Machine-learning estimates, not calculations

bulk 2H-MoS2, In on the Mo site next to a P atom occupying a S site by surrogate HSE06 (remark: shallow levels aren't counted) → -2/-3 charge-state transition energy above the VBM 1 eV